Properties predicted by machine learning for known or invented materials (not first-principles results)

Calculations on substitutional Sr on the Ag site (SrAg) in monoclinic PrAgSe2 (space group P21/c, #14) with ML-r2SCAN+rVV10 with HSE06 band edges (remark: further charges may be stable; 4f levels left out) yield an acceptor ionization energy (1-/0) of 1.86 eV.
Calculations on substitutional Mg on the La site (MgLa) in monoclinic La2O3 (space group C2/m, #12) with ML-r2SCAN with HSE06 band edges (remark: further charges may be stable) yield an acceptor ionization energy (1-/0) of 0.89 eV.
Calculations on a native Nb interstitial (Nb(i)) in monoclinic CdNb2O6 (space group C2/m, #12) with ML-DFT-HSE06 (remark: further charges may be stable) yield an acceptor ionization energy (1-/0) of 4.13 eV.
Calculations on Mg on La's site in La2Cu2O2TeS (space group P4mm) with ML-r2SCAN with HSE06 band edges (remark: further charges may be stable) yield an acceptor ionization energy (1-/0) of 0.01 eV.
With ML-r2SCAN with HSE06 band edges, we obtain for interstitial O in YAl2GaO6 (space group C2/c) (remark: further charges may be stable) an acceptor ionization energy (1-/0) of 2.51 eV.
With ML-DFT-HSE06, we obtain for interstitial S in K4SnS4 (space group P-1) (remark: further charges may be stable) an acceptor ionization energy (1-/0) of 2.46 eV.
With ML-r2SCAN with HSE06 band edges, we obtain for substitutional N on the Se site (NSe) in tetragonal Cu2HgGeSeO3 (space group I4/mcm, #140) (remark: further charges may be stable) an acceptor ionization energy (1-/0) of 0.26 eV.
With ML-r2SCAN+rVV10 with HSE06 band edges, we obtain for an O-on-Cd antisite (OCd) in tetragonal MgCd4O5 (space group I-4, #82) (remark: further charges may be stable) an acceptor ionization energy (1-/0) of 1.62 eV.
With ML-DFT-HSE06, we obtain for Pt on Al's site in Al4CO4 (space group Cmc21) (remark: further charges may be stable) an acceptor ionization energy (1-/0) of 2.87 eV.
Calculations on substitutional O on the P site (OP) in tetragonal ZnGeP2 (space group I-42d, #122) with ML-r2SCAN with HSE06 band edges (remark: further charges may be stable) yield an acceptor ionization energy (1-/0) of 0.95 eV.
Calculations on substitutional Mg on the La site (MgLa) in trigonal La2O2Se (space group P-3m1, #164) with ML-DFT-HSE06 (remark: further charges may be stable) yield an acceptor ionization energy (1-/0) of 0.32 eV.
Calculations on substitutional Mg on the Pu site (MgPu) in monoclinic Na2NpPuS4 (space group P2/m, #10) with ML-r2SCAN with HSE06 band edges (remark: further charges may be stable) yield an acceptor ionization energy (1-/0) of 0.31 eV.
Calculations on substitutional Al on the Si site (AlSi) in tetragonal MgZnSi2As4 (space group I-4, #82) with ML-r2SCAN+rVV10 with HSE06 band edges (remark: further charges may be stable) yield an acceptor ionization energy (1-/0) of 0.03 eV.
With ML-r2SCAN+rVV10 with HSE06 band edges, we obtain for substitutional Ni on the Zn site (NiZn) in tetragonal CdZnSe2 (space group P-4m2, #115) (remark: further charges may be stable) an acceptor ionization energy (1-/0) of 1.76 eV.
With ML-DFT-HSE06, we obtain for substitutional Al on the Sn site (AlSn) in chalcopyrite MgSnSb2 (remark: further charges may be stable) an acceptor ionization energy (1-/0) of 0.01 eV.
Calculations on Mo vacancy in WMoS4 (space group Cmm2) with ML-DFT-HSE06 (remark: further charges may be stable) yield an acceptor ionization energy (1-/0) of 0.39 eV.
With ML-DFT-HSE06, we obtain for B on Ge's site in SrCa3Ge2 (space group Pmc21) (remark: further charges may be stable) an acceptor ionization energy (1-/0) of 0.47 eV.
Calculations on substitutional Li on the Cd site (LiCd) in tetragonal Ag2CdSiTe4 (space group I-42m, #121) with ML-DD-RSH-CAM (remark: further charges may be stable) yield an acceptor ionization energy (1-/0) of 0.02 eV.
With ML-DFT-HSE06, we obtain for substitutional Pd on the Sn site (PdSn) in benitoite-type BaSnSi3O9 (remark: further charges may be stable) an acceptor ionization energy (1-/0) of 2.53 eV.
With ML-r2SCAN with HSE06 band edges, we obtain for a native N interstitial (N(i)) in tetragonal Ca2MgN2 (space group I4/mmm, #139) (remark: further charges may be stable) an acceptor ionization energy (1-/0) of 1.08 eV.
With ML-DD-RSH-CAM, we obtain for a Nb-on-Na antisite (NbNa) in monoclinic Rb4NaNb5O15 (space group Pm, #6) (remark: further charges may be stable) an acceptor ionization energy (1-/0) of 4.59 eV.
With ML-DD-RSH-CAM, we obtain for a Rb vacancy (VRb) in trigonal RbK2Ho(PO4)2 (space group P-3m1, #164) (remark: further charges may be stable; 4f levels left out) an acceptor ionization energy (1-/0) of 2.28 eV.
With ML-PBE0, we obtain for substitutional Au on the Sn site (AuSn) in tetragonal SnO2 (space group P42/mnm, #136) (remark: further charges may be stable) an acceptor ionization energy (1-/0) of 2.20 eV.
With ML-DFT-HSE06, we obtain for substitutional C on the Bi site (CBi) in monoclinic Sr2Bi2O5 (space group P21/m, #11) (remark: further charges may be stable) an acceptor ionization energy (1-/0) of 2.46 eV.
Calculations on O vacancy in MgAl4ZnSi2O12 (space group Amm2) with ML-r2SCAN with HSE06 band edges (remark: further charges may be stable) yield an acceptor ionization energy (1-/0) of 5.99 eV.
Calculations on I on O's site in Sc2(SeO3)2(SeO4) (space group P21/c) with ML-r2SCAN with HSE06 band edges (remark: further charges may be stable) yield an acceptor ionization energy (1-/0) of 3.46 eV.
With ML-r2SCAN with HSE06 band edges, we obtain for a native O interstitial (O(i)) in tetragonal SrWO4 (space group I41/a, #88) (remark: further charges may be stable) an acceptor ionization energy (1-/0) of 3.19 eV.
Calculations on interstitial O in SrIn2O4 (space group P21/m) with ML-r2SCAN with HSE06 band edges (remark: further charges may be stable) yield an acceptor ionization energy (1-/0) of 2.49 eV.
With ML-DD-RSH-CAM, we obtain for an As vacancy (VAs) in rhombohedral ScAlAs2 (space group R3m, #160) (remark: further charges may be stable) an acceptor ionization energy (1-/0) of 1.23 eV.
Calculations on H at an interstitial site (H(i)) in rhombohedral Lu6WO12 (space group R-3, #148) with ML-DD-RSH-CAM (remark: further charges may be stable) yield an acceptor ionization energy (1-/0) of 4.95 eV.
With ML-DFT-r2SCAN, we obtain for F on C's site in SiC (space group P63mc) (remark: further charges may be stable) an acceptor ionization energy (1-/0) of 2.81 eV.
Calculations on substitutional Li on the Be site (LiBe) in tetragonal Be2GeSiP4 (space group I-4, #82) with ML-DFT-HSE06 (remark: further charges may be stable) yield an acceptor ionization energy (1-/0) of 0.05 eV.